Estimates, from a fitted model

For each compound: ML-estimated incompressibility [GPa]; ML-estimated modulus of elasticity [GPa]; ML-estimated heat conductivity [W/(cm K)]
LiPdRuMo: 174, 174, 0.281
Ba1.8Sr1.2NbMoO8.5: 73, 106, 0.0103
C2/c BaSi2NiO6: 87, 118, 0.0303
Pm2Se3 (Im-3m, No. 229): 75, 85, 0.0144
Cu2Bi2O7: 87, 107, 0.0379
Ba2TeS: 38.3, 53, 0.0315
Co7Cl6: 39.0, 49.2, 0.0253
GdH2IO2: 40.8, 53, 0.0166
LaO (Fm-3m, No. 225): 130, 167, 0.425
Mg0.77Mn0.23Cr2O4: 198, 197, 0.077
Hf2GaCl: 108, 127, 0.155
KIn(ClO3)4: 16.8, 23.8, 0.0138
PdRhCoFe: 192, 194, 0.68
Y0.85Sr0.15B12: 212, 440, 0.73
NaAlGe3O8: 78, 99, 0.0273
Zn4Ta2O9: 152, 150, 0.0333
BaCd(CO3)2: 68, 69, 0.0207
Co4RuAs12: 143, 229, 0.084
CoB2: 255, 343, 0.404
Mn2SiPbO8: 123, 158, 0.0387
Li10Mn3H8O15: 58, 104, 0.0236
Ba7O12Sm: 79, 82, 0.0098
Ti0.4Pd0.6Co: 195, 207, 0.274
MgNi3Si (Pm-3m, No. 221): 147, 179, 0.175
RbIn(SiO3)2: 84, 121, 0.0328
HfAg2F6: 57, 38.0, 0.0096
LuO: 168, 231, 0.260
Cd2N6: 38.6, 41.9, 0.0296
Sr2GeO4: 88, 109, 0.0261
AsPt: 154, 97, 0.198
Mn1.5Fe1.5Sn0.86Sb0.14: 91, 128, 0.053
Sr2P6S17: 21.9, 28.8, 0.0134